{"formula": "CaBeAlPN4", "sg": "C2", "xc": "ML-r2SCAN", "Debye temperature [K]": 860}
{"formula": "InCuTe2S7", "sg": "P1", "xc": "ML-r²SCAN+rVV10", "Debye temperature [K]": 199}
{"formula": "Ra2TaNbSb2O12", "sg": "I-4", "xc": "ML-r²SCAN+U", "Debye temperature [K]": 351}
{"formula": "SrY2Au3", "sg": "P4/mmm", "xc": "ML-r2SCAN", "Debye temperature [K]": 194}